Surrogate-model predictions

We ran surrogate HSE06 on Ge substituting for Si in the first coordination shell of one S atom in place of a host Si atom in 4H-SiC (remark: shallow levels aren't counted) and found that its transition level above valence band (+1/0) is 2.33 eV.